1. Rb2O(111)/C-type Pr2O3(110) interface: ML-r2SCAN+rVV10 with HSE06 band edges (remark: 4f levels left out) barrier height for electrons going from Pr2O3 to Rb2O -0.9 eV